Estimates for ideal, clean interfaces

[ML-predicted r²SCAN+rVV10] I41/a CaWO4(001) on F-43m ZnS(100): work of separation = 0.9 J/m²
[ML-predicted r²SCAN+rVV10] cubic Ir(111)/bcc W(110): work of separation = 6.1 J/m²
[ML-predicted r²SCAN+rVV10] AlB2-type YbSi2(10-11)/zinc-blende BeTe(110) (remark: this method failed a lab check: work of separation): work of separation = 1 J/m²
[ML-predicted r²SCAN+rVV10] C2/m Ni3Sn4(20-1) on Immm V3B4(112): work of separation = 2.9 J/m²
[ML-predicted r²SCAN+rVV10] Ruddlesden-Popper Ca3Ti2O7(110)/trigonal Rb2PtC2(10-10): work of separation = 0.7 J/m²
[ML-predicted r²SCAN+rVV10] Pm-3m Ba3SnO(110) on P42/mnm RuO2(100): work of separation = 1.9 J/m²
[ML-predicted r²SCAN+rVV10] P-3m1 Ti2O(0001) on P41212 SiO2(101) (remark: this method failed a lab check: work of separation): work of separation = 3.5 J/m²
[ML-predicted r²SCAN+rVV10] cubic ZrRh3(100)/fluorite-type NiSi2(110): work of separation = 4.5 J/m²
[ML-predicted r²SCAN+rVV10] Pm-3m TmIn3(111) on Pnnm Zr2Se(010): work of separation = 2.1 J/m²
[ML-predicted r²SCAN+rVV10] hexagonal NbN(10-10)/orthorhombic Ca2Ge(100) (remark: this method failed a lab check: work of separation): work of separation = 1.4 J/m²
[ML-predicted r²SCAN+rVV10] CsCl-type LiTl(100)/cubic SrS(100) (remark: this method failed a lab check: work of separation): work of separation = 0.6 J/m²
[ML-predicted r²SCAN+rVV10] fcc Pb(111)/zinc-blende AlSb(100) (remark: this method failed a lab check: work of separation): work of separation = 0.9 J/m²
[ML-predicted r²SCAN+rVV10] CrB-type NiB(111)/hexagonal ZrNi3(10-10): work of separation = 4.2 J/m²
[ML-predicted r²SCAN+rVV10] CaCu5-type ThIr5(10-10)/CrB-type NiB(010): work of separation = 3.4 J/m²
[ML-predicted r²SCAN+rVV10] Fm-3m Pt(111) on Pm-3m YbIn(100): work of separation = 3.7 J/m²
[ML-predicted r²SCAN+rVV10] Pm-3m Ti3AlN(110) on C2/m Gd3BiO3(100) (remark: this method failed a lab check: work of separation): work of separation = 2.9 J/m²
[ML-predicted r²SCAN+rVV10] hexagonal Zr5Si3(10-10)/rock-salt HoAs(100): work of separation = 2.2 J/m²
[ML-predicted r²SCAN+rVV10] cubic NiAl(110)/mullite-type Bi2Al4O9(100) (remark: this method failed a lab check: work of separation): work of separation = 0.3 J/m²
[ML-predicted r²SCAN+rVV10] cubic V3Ge(110)/D03 LaMg3(111): work of separation = 2.8 J/m²
[ML-predicted r²SCAN+rVV10] orthorhombic RuB2(110)/hexagonal Mg(0001): work of separation = 2.6 J/m²
[ML-predicted r²SCAN+rVV10] Pmmn Ag3Sn(001) on P63/mmc BN(0001) (remark: this method failed a lab check: work of separation): work of separation = 0.3 J/m²
[ML-predicted r²SCAN+rVV10] C15 NdMg2(100)/tetragonal FePt(001): work of separation = 3.7 J/m²
[ML-predicted r²SCAN+rVV10] P63/mmc BaNiO3(10-10) on R-3m Sr3V2O8(0001): work of separation = 1 J/m²
[ML-predicted r²SCAN+rVV10] cubic LaRh2(111)/fcc Au(100): work of separation = 2.9 J/m²